Na3Li9Tc4Br28 (space group R-3c) by ML-r2SCAN+rVV10 => electron effective mass 8.6 m₀
Er6NiI10 (space group P-1) by ML-r2SCAN+rVV10 => electron effective mass 1.11 m₀
SrSiP2 (space group C2/c) by ML-r²SCAN => electron effective mass 0.45 m₀
NaCa5TlSiBr8 (space group Imma) by ML-r2SCAN+rVV10 => electron effective mass 0.58 m₀
C12H11N3O (space group P21) by ML-r2SCAN+rVV10 => electron effective mass 6.3 m₀
Na2PSeS2 (space group C2/m) by ML-r²SCAN => electron effective mass 0.66 m₀
CsVSe2 (space group P-1) by ML-r²SCAN => electron effective mass 8.2 m₀
Ga6Al7Sb13 (space group R3) by ML-r2SCAN+rVV10 => electron effective mass 0.198 m₀
Ca5PoGeSe4S3 (space group P-1) by ML-r2SCAN+rVV10 => electron effective mass 0.36 m₀
Na22NdW9N7O29 (space group P-1) by ML-r²SCAN => electron effective mass 1.34 m₀
Na2AcScSe4 (space group P2/m) by ML-r2SCAN+rVV10 => electron effective mass 0.78 m₀
Th3In2Ga6I18Cl6 (space group P21/c) by ML-r2SCAN+rVV10 => electron effective mass 9.7 m₀
C10H16Zn2 (space group P21/c) by ML-r2SCAN+rVV10 => electron effective mass 1.98 m₀
Sr3MnSb2O9 (space group P-1) by ML-r2SCAN+U => electron effective mass 0.40 m₀
CaIn2Te4 (space group I-4) by ML-r2SCAN+rVV10, without spin-orbit coupling => electron effective mass 0.47 m₀
RbKSrH4 (space group R3) by ML-r²SCAN => electron effective mass 0.81 m₀